# Neural-network predictions for materials that may not exist

ML-r2SCAN with hybrid band edges run on ML WSe2 with an Al0.9Nb0.1O1.6 overlayer (remark: a learned potential made the glass; this method failed a lab check) finished: conduction band offset (Al0.9Nb0.1O1.6 relative to WSe2) = 1.01 eV
ML-r2SCAN+rVV10 run on melt-quenched amorphous silicon niobium germanium oxide (Nb/(Si+Nb+Ge) = 0.37, Ge/(Si+Nb+Ge) = 0.19) (remark: a learned potential made the glass) finished: formation energy per atom = -2.68 eV atom⁻¹